ML estimates for known or invented materials (not first-principles results).

At the ML-r²SCAN level, Sc-doped W at 500 K shows a grain boundary segregation free energy of -0.77 eV.

At the ML-r²SCAN level, Au and Zr on each other's sites in ZrFe4Rh3Au (space group P21/m) (charge: 0) shows an antisite pair formation energy (nearby sites) of 0.72 eV.

According to ML-r2SCAN with hybrid band edges, amorphous La0.6Y0.4O1.8 on Ga2AsP (remark: a learned potential made the glass; this method failed a lab check) has a conduction band offset (La<sub>0.6</sub>Y<sub>0.4</sub>O<sub>1.8</sub> minus Ga<sub>2</sub>AsP) of 1.54 eV.

At the ML-r2SCAN+rVV10 level, a neutral vacancy on the Ge sublattice (V<sub>Ge</sub>) in GeSe (space group Fm-3m) (Ge-rich) shows an E<sub>form</sub> of -0.31 eV.

According to ML-HSE06+SOC, Si0.96875Ge0.03125/Si0.84375Ge0.0625Sn0.09375 on GaAs(001) (remark: this method failed a lab check) has a band offset CBM(Si<sub>0.84375</sub>Ge<sub>0.0625</sub>Sn<sub>0.09375</sub>) − CBM(Si<sub>0.96875</sub>Ge<sub>0.03125</sub>) of 0.25 eV.

According to ML-r²SCAN, a (110)-oriented surface of intermetallic Pd<sub>14</sub>ZnBi (space group P4/mmm) has an E<sub>surf</sub> of 1.51 J/m².

At the ML-r2SCAN+rVV10 level, the lithium zinc gallium selenide LiZn<sub>2</sub>GaSe<sub>4</sub> (space group Cm) shows an isotopically pure average lattice thermal conductivity at 300 K (r2SCAN, BTE) of 8.0 W/mK.

At the ML-r2SCAN with HSE06 band edges level, a Cu dopant on an In site (Cu<sub>In</sub>) in indium aluminum phosphide InAl<sub>2</sub>P<sub>3</sub> (space group Cc) (remark: further charges may be stable) shows a (0/−1) CTL above the VBM of 0.68 eV.

According to ML-r²SCAN, amorphous SiO2/HfO2 with an oxide layer of 50% Gd and 50% Tm (remark: a learned potential made the glass; this method failed a lab check; the HfO2 is largely crystalline) has a threshold voltage shift of -0.345 V.

According to ML-r²SCAN, a (10-10)-oriented surface of calcium gallium carbide Ca<sub>3</sub>Ga<sub>4</sub>C<sub>6</sub> (space group P6/mmm) has an E<sub>surf</sub> of 0.98 J/m².

At the ML-r²SCAN level, a film of SbZr on HfSiO<sub>4</sub> (remark: a learned potential made the glass; this method failed a lab check) shows an effective work function (EWF) of 4.19 eV.

At the ML-HSE06+SOC level, the interface of In<sub>x</sub>Ga<sub>1−x</sub>As (x = 0.25) with GaN<sub>1−x</sub>P<sub>x</sub> (x = 0.3125), strained to GaAs (001) (remark: this method failed a lab check) shows a band offset CBM(GaN<sub>0.6875</sub>P<sub>0.3125</sub>) − CBM(In<sub>0.25</sub>Ga<sub>0.75</sub>As) of 0.44 eV.

At the ML-r2SCAN+rVV10 level, Sn<sub>2</sub>Mg<sub>6</sub>NaK<sub>3</sub>N<sub>6</sub>O<sub>21</sub> (space group C2/c) shows a predicted bandgap of 2.96 eV.

According to ML-r2SCAN+rVV10, a (01-12)-oriented surface of BeScPS (space group P3m1) (from the bulk band edges) has an ionization energy of 5.09 eV.

According to ML-r2SCAN+rVV10, the cadmium calcium silver chloride CdCaAg<sub>2</sub>Cl<sub>6</sub> (space group R3) has an effective mass (holes) of 3.4 mₑ.

At the ML-r2SCAN+U level, double perovskite CuSr<sub>2</sub>TeO<sub>6</sub> (at 300 K) shows an isotopically pure κ<sub>ph</sub> of 2.56 W/mK.